crystal & method & electron barrier [eV] \\
\hline
CuZn(110) on top of lead fluoride (111) & ML-r²SCAN+rVV10 with HSE06 band edges & 2.3 \\
V(110) on MgTiO3(0001) (ilmenite structure) & ML-r²SCAN+rVV10 with HSE06 band edges & 0.4 \\
tantalum(110) on top of YLF(112) & ML-r²SCAN+rVV10 with HSE06 band edges & 3.6 \\
RuAl(110) on KCl(110) (rock salt structure) & ML-r²SCAN+rVV10 with HSE06 band edges & 2.4 \\
lead(001) on top of lanthanum scandate (100) & ML-r²SCAN+rVV10 with HSE06 band edges & 2.4 \\
K(110) on LiNbO3(11−20) (lithium niobate structure) & ML-r²SCAN+rVV10 with HSE06 band edges & 0.3 \\
osmium(0001) on top of scandium nitride (001) & ML-r²SCAN+rVV10 with HSE06 band edges & 0.0 \\
magnesium(0001) on top of gallium nitride (101̄0) & ML-r²SCAN+rVV10 with HSE06 band edges & 1.2 \\
osmium(0001) on top of potassium chloride (110) & ML-r²SCAN+rVV10 with HSE06 band edges & 2.9 \\
strontium(111) on top of tungsten trioxide (010) & ML-r²SCAN+rVV10 with HSE06 band edges & -0.1 \\
iridium(001) on top of BaO-terminated barium stannate (001) & ML-r²SCAN+rVV10 with HSE06 band edges & 0.0 \\
CuAu(101) on top of Sr-terminated strontium stannate (010) & ML-r²SCAN+rVV10 with HSE06 band edges & 1.0 \\
TiN(001) on SrMoO4(112) (scheelite structure) & ML-r²SCAN+rVV10 with HSE06 band edges & 0.5 \\
molybdenum(110) on top of baddeleyite-type zirconia(1̄11) & ML-r²SCAN+rVV10 with HSE06 band edges & 1.4 \\
zirconium(0001) on top of lanthanum indate (010) & ML-r²SCAN+rVV10 with HSE06 band edges & 1.0 \\
bismuth(0001) on top of barium oxide (001) & ML-r²SCAN+rVV10 with HSE06 band edges & 1.9 \\
Co(0001) on HfO2(101) (tetragonal zirconia structure) & ML-r²SCAN+rVV10 with HSE06 band edges & 2.5 \\
titanium aluminide (101) on top of yttrium fluoride (111) & ML-r²SCAN+rVV10 with HSE06 band edges & 3.3 \\
copper(001) on top of scandium phosphate (100) & ML-r²SCAN+rVV10 with HSE06 band edges & 2.0 \\
sodium(110) on top of tungsten trioxide (1̄01) & ML-r²SCAN+rVV10 with HSE06 band edges & -0.1 \\
bismuth(0001) on top of TiO2-terminated strontium titanate (001) & ML-r²SCAN+rVV10 with HSE06 band edges & 0.8 \\
Bi(0001) on ZnF2(100) (rutile structure) & ML-r²SCAN+rVV10 with HSE06 band edges & 0.5 \\
platinum(001) on top of α-cristobalite-type silica(101) & ML-r²SCAN+rVV10 with HSE06 band edges & 4.6 \\
CuPd(110) on SiC(11−20) (4H structure) & ML-r²SCAN+rVV10 with HSE06 band edges & 1.7 \\
palladium(001) on top of polar orthorhombic hafnia-type hafnium oxide (100) & ML-r²SCAN+rVV10 with HSE06 band edges & 2.5 \\
molybdenum(110) on top of polar orthorhombic hafnia-type zirconia(100) & ML-r²SCAN+rVV10 with HSE06 band edges & 1.4 \\
CuAu(101) on top of magnesium fluoride (110) & ML-r²SCAN+rVV10 with HSE06 band edges & 3.2 \\
aluminum(111) on top of zinc oxide (101̄0) & ML-r²SCAN+rVV10 with HSE06 band edges & -0.4 \\
zinc(0001) on top of lithium fluoride (110) & ML-r²SCAN+rVV10 with HSE06 band edges & 5.7 \\
CuAu(101) on LaAlO3(10−14) (rhombohedral perovskite structure) & ML-r²SCAN+rVV10 with HSE06 band edges & 1.8 \\
rhenium(0001) on top of ceria(111) & ML-r²SCAN+rVV10 with HSE06 band edges & 0.8 \\
CuPd(110) on Sr-ended SrHfO3(010) (orthorhombic perovskite structure) & ML-r²SCAN+rVV10 with HSE06 band edges & 3.0 \\